# A fitted model's guesses

1. Y-Ti-In compound Y6TiIn5 [Cmmm, No. 65]: ML-r²SCAN elastic stiffness C44 58.9 GPa
2. Rh-Ti-Sn compound Rh2TiSn [I4/mmm, No. 139]: ML-r²SCAN vibrational free energy at 50 K 30.1 meV/atom
3. Ti-Pd-Cu compound Ti4PdCu3 [Pmmm, No. 47]: ML-r²SCAN reflectance at the dip minimum 40.4 %
4. magnesium cobalt germanide Mg3Co3Ge4 [R-3m, No. 166]: ML-r²SCAN longitudinal elastic wave velocity (v_l) 5.52 km s⁻¹
5. HfRh2Te4 [Cmc21]: ML-r²SCAN+rVV10 vibrational free energy at 200 K -7.9 meV/atom
6. PdCuAl2S4 [I-42m]: ML-r²SCAN largest thickness-shear coupling k² 2.0 %
7. manganese iron silicide Mn2FeSi9 [P4/mmm, No. 123]: ML-r²SCAN d(log moment)/d(log volume) 5.16
8. cubic YP(100) covered by tetragonal Mo3B2(100): ML-r²SCAN+rVV10 contact potential difference Φ(Mo3B2) − Φ(YP) 0.28 eV